Calculated results with some random noise added

When a defect pair of a substitutional Al impurity at the Hf site and a substitutional Ti impurity at the Hf site in HfZrO4 in Pc (atomically ordered alloy) is calculated with approximate HSE06 (remark: Al_Hf–Ti_Hf can rearrange into a lower defect), the E_b (energy cost of separating the pair) for Al_Hf′ + Ti_Hf′′ → (Al_Hf–Ti_Hf)′′′ is -0.59 eV.
We ran approximate HSE06 on a defect pair of a substitutional F impurity at the O site and a substitutional In impurity at the Ga site in β-Ga2O3 and found that its E_b (energy cost of separating the pair) for neutral pair from neutral constituents is -0.12 eV.
We ran approximate HSE06 on a defect pair of a substitutional Ba impurity at the Hf site and Cu in an interstitial position in monoclinic HfO2 in P21/c and found that its E_b (energy cost of separating the pair) for Ba_Hf′ + Cu_i•• → (Ba_Hf–Cu_i)• is 0.82 eV.
When Ti on Si's site next to a vacancy of Si in 4H-SiC in P63mc is calculated with approximate HSE06 (remark: Ti_Si–v_Si can rearrange into a lower defect; v_Si can rearrange into a lower defect), the E_b (energy cost of separating the pair) for Ti_Si× + Vac_Si′′ → (Ti_Si–Vac_Si)′′ is 0.53 eV.
We ran approximate HSE06 on C on N's site next to O on N's site in wurtzite GaN in P63mc (remark: the host may rearrange around C_N(+3)) and found that its E_b (energy cost of separating the pair) for Fermi level at the valence band maximum is -0.22 eV.
When a defect pair of a substitutional Cl impurity at the O site and a substitutional Ge impurity at the Al site in sapphire (Al2O3) is calculated with approximate HSE06 (remark: the host may rearrange around Cl_O(-1); some electrons of Ge_Al(-3) may be the host's own), the E_b (energy cost of separating the pair) for Fermi level at the conduction band minimum is 1.73 eV.
When a defect pair of a substitutional Al impurity at the Zr site and a substitutional Ge impurity at the Zr site in monoclinic ZrO2 is calculated with approximate HSE06 (remark: the host may rearrange around Al_Zr–Ge_Zr(+1)), the E_b (energy cost of separating the pair) for Al_Zr× + Ge_Zr• → (Al_Zr–Ge_Zr)• is 0.77 eV.